Machine-learning estimates, not calculations

1. orthorhombic HfO<sub>2</sub> [Pca2<sub>1</sub>], Ag<sub>Hf</sub>-Ti<sub>Hf</sub> associate: surrogate HSE (remark: shallow levels aren't counted) E<sub>CBM</sub> - E(3−/4−) 1.72 eV